Machine-learning estimates for materials that may not exist (not simulated directly):

When hexagonal Nb5Cr3Si5W2 (P-62m) is calculated with ML-r²SCAN, the estimated band gap is 0.0 eV.
When Sr2NI (0001) covered by Ga2AsP (112) [zincblende (110)] is calculated with ML-r2SCAN+rVV10 with HSE06 band edges, the band offset VBM(Ga2AsP) − VBM(Sr2NI) is 0.9 eV.